ML-r2SCAN+rVV10 predicts that Sr2GaAsSe5 (Cmc21) has a me* of 0.32 m₀. ML-r2SCAN+rVV10 predicts that OH3BH3 (Cmc21) has a me* of 1.03 m₀.